All results below come from a machine-learned surrogate that estimates what the named method would give; none is a calculation or measurement. Some random noise has been added.

Note that the ML-estimated r²SCAN+rVV10 work of separation (relaxed separated slabs minus the joined interface, per unit area, with the impurity on its preferred side) for Cd(0001) on B-terminated ScB2(11-21) with nitrogen at 1.00 monolayer coverage between them (remark: this method has passed no lab check, and failed one on pairs that react) is 0.84 J m⁻².
If you need the total neutral-cluster binding energy for the SnSiV cluster in diamond-cubic Ge, ML-estimated DFT-HSE06 gives 1.1 eV.
For interstitial fluorine at the plane of contact between ScB12 and Si(001) (remark: an idealized interface), the segregation energy (dopant energy at the best interface site minus that inside the semiconductor) at the ML-estimated DFT-r2SCAN level of theory is about -1.70 eV.
Density functional theory with ML-estimated DFT-r2SCAN puts the relaxed separation work for the W(110)/MgO(110) boundary decorated with an amount of titanium equivalent to 2/3 ML (remark: not checked against measurements) at 2.4 J m⁻².
Q: What is the ML-estimated DFT-r2SCAN relaxed adhesion energy (work per area to split the interface, minimized over which surface keeps the impurity) for the interface between Bi(0001) and VC(001) containing 4.9 phosphorus atoms per square nanometre (remark: not checked against measurements)? A: 0.04 J m⁻².
Question: For a complex of a substitutional S impurity and a substitutional Sr impurity in germanium (Ge), what is the complex binding energy (neutral defects, energy cost of separating the pair) in ML-estimated DFT-HSE06? Answer: about 2.6 eV.
The predicted interstitial binding energy (relative to the existing neutral cluster and a distant neutral interstitial, positive if bound) for an interstitial iron atom trapped by the vacancy-dopant cluster Al4V in elemental silicon-I, using ML-estimated DFT-HSE06, is about 2.4 eV.
The Eb (neutral defects, energy cost of separating the pair) that ML-estimated DFT-HSE06 assigns to the complex formed by a vacancy on the As sublattice and Pt at the In position in CuAu-I ordered As2GaIn (ordered alloy) is 0.6 eV.
[ML-estimated DFT-r2SCAN] The best-site segregation energy for scandium at an interstitial site at the plane of contact between Pt2Ge and Ge(001) (remark: an idealized interface) is -2.8 eV.
In this work, the relaxed work of separation (cost per unit area of detaching the film, with the impurity on the more favourable face) for a film of Al3Sc(111) on rock salt-structured TaN(001) with 1/4 ML of hydrogen at the interface (remark: this method has passed no lab check, and failed one on pairs that react) at the ML-estimated r²SCAN+rVV10 level is 1.73 J m⁻².
The table lists the ML-estimated r²SCAN+rVV10 relaxed interfacial work of separation for the interface between W(110) and HfN(110) containing 10.4 atoms/nm² of chlorine (remark: this method has passed no lab check, and failed one on pairs that react) as 0.9 J m⁻².
For vanadium on Cd's site next to interstitial Ni in zinc-blende CdTe (F-43m), the ML-estimated DFT-HSE06 binding energy E$_b$ for neutral defects (> 0 is attractive) is 1.2 eV.
ML-estimated DFT-r2SCAN | the CuAu(101)/Zr-terminated ZrB2(0001) junction incorporating 3.8e14 boron atoms per square centimetre (remark: not checked against measurements) | separation energy per unit area (after relaxation, impurity kept on the side that minimizes the energy) | 3.6 J m⁻²
For the Bi(0001)/polar orthorhombic hafnia-structured HfO2(110) stack with silicon at 1.00 monolayer coverage between the layers (remark: not checked against measurements), we find the ML-estimated DFT-r2SCAN work of separation (relaxed, with the impurity staying on whichever surface gives the lower energy) to be 0.7 J m⁻².
In this work, the binding energy for neutral defects (positive means attraction) for a complex of a tellurium-on-oxygen substitution and a barium-on-titanium substitution in anatase (TiO2) at the ML-estimated DFT-HSE06 level is 2.1 eV.
ML-estimated DFT-r2SCAN | the fluorine interstitial in the interfacial region of a-HfO2/Si(001) (remark: an idealized interface; a learned potential made the glass) | minimum segregation energy (interface minus semiconductor interior, at the most favourable site) | about -1.94 eV
Q: What is the ML-estimated DFT-HSE06 binding energy of the complex (neutral defects, > 0 is attractive) for the Liᵢ-Liᵢ complex in α-Ge? A: 0.86 eV.
For Al(001) bonded to HfC(110) with a sheet density of 8.8e14 carbon atoms per cm² in between (remark: this method has passed no lab check, and failed one on pairs that react), the film-substrate work of separation (including relaxation, with the impurity remaining on the surface where it is more stable) expected from ML-estimated r²SCAN+rVV10 is about 2.38 J m⁻².
